Output of a DFT surrogate:

When Co2(PO4)Cl (P2_1/m) is calculated with ML-r²SCAN+U shifted to the HSE06 gap, the predicted absorption onset energy minus bandgap is 0.115 eV.

When Rb2NaCoH6 (Fm-3m) is calculated with ML-r²SCAN shifted to the HSE06 gap, the predicted absorption onset energy minus bandgap is 0.734 eV.

When Na2Sc2O3F2 (C2/m) is calculated with ML-r²SCAN shifted to the HSE06 gap, the predicted absorption onset energy minus bandgap is 0.353 eV.

When YCrF6 (Fm-3m) is calculated with ML-r²SCAN+U shifted to the HSE06 gap, the predicted absorption onset energy minus bandgap is 0.889 eV.

When C8H8TlF3N4O3S (P-1) is calculated with ML-r²SCAN+rVV10 shifted to the HSE06 gap, the predicted absorption onset energy minus bandgap is 0.053 eV.

When Li2Al2Te3Se (P-1) is calculated with ML-r²SCAN+rVV10 shifted to the HSE06 gap, the predicted absorption onset energy minus bandgap is 0.455 eV.

We ran ML-r²SCAN+rVV10 shifted to the HSE06 gap on C10H11N3O2 (P-1) and found that its predicted absorption onset energy minus bandgap is 0.051 eV.

We ran ML-r²SCAN+rVV10 shifted to the HSE06 gap on CdBe2PBr3 (C2/m) and found that its predicted absorption onset energy minus bandgap is 0.340 eV.

When YAgW2NO10 (I-4) is calculated with ML-r²SCAN shifted to the HSE06 gap, the predicted absorption onset energy minus bandgap is 0.094 eV.

We ran ML-r²SCAN+U shifted to the HSE06 gap on Sr8V4SbAs3O24 (Fm-3m) and found that its predicted absorption onset energy minus bandgap is 0.272 eV.

When In2MnBr5 (I4mm) is calculated with ML-r²SCAN+U+rVV10 shifted to the HSE06 gap, the predicted absorption onset energy minus bandgap is 0.200 eV.

We ran ML-r²SCAN shifted to the HSE06 gap on InPdF4 (C2/m) and found that its predicted absorption onset energy minus bandgap is 0.175 eV.

We ran ML-r²SCAN+rVV10 shifted to the HSE06 gap on Pb8S7O (P-1) and found that its predicted absorption onset energy minus bandgap is 0.193 eV.

We ran ML-r²SCAN shifted to the HSE06 gap on CaRhF6 (R-3) and found that its predicted absorption onset energy minus bandgap is 0.051 eV.

We ran ML-r²SCAN shifted to the HSE06 gap on PbMgTeO6 (R3c) and found that its predicted absorption onset energy minus bandgap is 0.392 eV.

We ran ML-r²SCAN+rVV10 shifted to the HSE06 gap on ordered GeSe0.875S0.125 (P-1) and found that its predicted absorption onset energy minus bandgap is 0.285 eV.

When KBaAuBi (P2_1/m) is calculated with ML-r²SCAN+rVV10 shifted to the HSE06 gap, the predicted absorption onset energy minus bandgap is 0.300 eV.

When PaMn15V2HgO24 (R-3m) is calculated with ML-r²SCAN+U shifted to the HSE06 gap, the predicted absorption onset energy minus bandgap is 0.422 eV.

We ran ML-r²SCAN+rVV10 shifted to the HSE06 gap on BiSbTe2S (P1) and found that its predicted absorption onset energy minus bandgap is 0.244 eV.

We ran ML-r²SCAN shifted to the HSE06 gap on Mg3O(SO4)2 (Cmcm) and found that its predicted absorption onset energy minus bandgap is 0.766 eV.

When Li2EuCrN3 (Pbca) is calculated with ML-r²SCAN shifted to the HSE06 gap, the predicted absorption onset energy minus bandgap is 0.049 eV.

We ran ML-r²SCAN+rVV10 shifted to the HSE06 gap on Tl2Ga4Te10Se5 (P1) and found that its predicted absorption onset energy minus bandgap is 0.169 eV.

When Cs8As2Se (Pmc2_1) is calculated with ML-r²SCAN+rVV10 shifted to the HSE06 gap, the predicted absorption onset energy minus bandgap is 0.373 eV.

When Ca2Mg2MnF10 (C2/m) is calculated with ML-r²SCAN+U shifted to the HSE06 gap, the predicted absorption onset energy minus bandgap is 1.911 eV.